{"compound": "YBO3", "space_group": "R-3c", "system": "(10-11) surface", "method": "ML-DFT-r2SCAN", "ionization potential [eV]": 6.2}
{"compound": "NaTa4Ga2C6", "space_group": "P-3m1", "system": "Ta–Ga exchange defect, charge: 0", "method": "ML-DFT-r2SCAN", "energy to exchange two nearby atoms [eV]": 2.0}
{"compound": "In0.125Ga0.875As0.5625P0.4375/In0.125Al0.5625Ga0.3125P interface, (001) orientation, at the in-plane lattice constant of GaAs", "method": "ML-HSE06 + SOC", "remark": "this method failed a lab check", "electron barrier from the first layer into the second [eV]": -0.2}
{"compound": "Cs6TaS4Br3", "space_group": "R3", "method": "ML-DFT-r2SCAN", "shear modulus [GPa]": 4.6}
{"compound": "Tb2GeB2O8", "space_group": "P1", "method": "ML-DFT-r2SCAN", "hole mass [m_e]": 8}
{"compound": "amorphous barium-indium-selenium (10 at.% Ba, 3 at.% In and 87 at.% Se)", "method": "ML-r²SCAN+rVV10", "remark": "a learned potential made the glass", "formation energy [eV/atom]": -0.2}
{"compound": "a-Ta-Si-Sr-O (cation ratio Ta:Si:Sr = 43:35:22)", "method": "ML-DFT-r2SCAN", "remark": "a learned potential made the glass", "formation energy [eV/atom]": -3.1}
{"compound": "bilayer of NbPtTe5", "method": "ML-r²SCAN+rVV10", "remark": "this method failed a lab check", "work of separation [J/m²]": 0.35}
{"compound": "CsCuPu2S4", "space_group": "Cmcm", "method": "ML-DFT-r2SCAN", "mean electron mass [electron masses]": 4}
{"compound": "lutetium diboride/zinc telluride (001) stack", "method": "ML-DFT-r2SCAN", "interface energy [J/m²]": 0.8}
{"compound": "Y3ZrTiAg3", "space_group": "P-6c2", "system": "(10-11) facet", "method": "ML-DFT-r2SCAN", "surface energy [J/m²]": 1.2}
{"compound": "Sr2YNpO6", "space_group": "P2_1/c", "method": "ML-DFT-HSE06", "estimated band gap [eV]": 3.1}
{"compound": "Sr4ZnO5", "space_group": "Cmcm", "system": "(001) facet", "method": "ML-DFT-r2SCAN", "ionization potential [eV]": 3.8}
{"compound": "Lu2AgCuO4", "space_group": "P-6m2", "system": "(11-20) facet, from the bulk band edges", "method": "ML-DFT-r2SCAN", "ionization potential [eV]": 4.2}
{"compound": "potassium tantalate (KTaO3)", "space_group": "P2_1/m", "system": "(111) facet", "method": "ML-DFT-r2SCAN", "ionization potential [eV]": 5.8}
{"compound": "Cu2HgSiTe2S2", "space_group": "C2", "system": "interstitial Ni", "method": "an ML model of the study of a defect (r²SCAN, against HSE06's band edges)", "remark": "further charges may be stable", "defect's formation energy in mid-gap, under the growth that favours it [eV]": 1.6}
{"compound": "tetragonal tin(IV) fluoride (001)/tetragonal copper cadmium germanium selenide (001)", "method": "ML-r²SCAN+rVV10 with HSE06 band edges", "valence offset (film less substrate) [eV]": -5.1}
{"compound": "BaIn4Al2SiP8", "space_group": "P2", "method": "ML-DFT-r2SCAN", "electronic permittivity by r2SCAN": 9}
{"compound": "amorphous Ge24Ga8Te68", "method": "ML-r²SCAN+D3", "remark": "a learned potential made the glass", "estimated gap without tail states [eV]": 0.9}
{"compound": "ML bismuth selenide contacted by cobalt(10-10)", "method": "ML-r²SCAN+rVV10", "unrelaxed work of separation [J/m²]": 3.2}
{"compound": "Y2Zn2InGeO6", "space_group": "C2", "method": "ML-DFT-r2SCAN", "energy of formation [eV per atom]": -2.3}
{"compound": "MnPt8Al2", "space_group": "C2/m", "method": "ML-DFT-r2SCAN", "estimated band gap [eV]": 0.0}
{"compound": "Tl in the Cu matrix (T = 900 K)", "method": "ML-DFT-r2SCAN", "free energy of segregation to grain boundaries [eV]": -0.7}
{"compound": "rock-salt lithium fluoride (100) covered by monoclinic dicopper tin trisulfide (010)", "method": "ML-r²SCAN+rVV10", "remark": "this method failed a lab check", "work of separation [J/m²]": 0.2}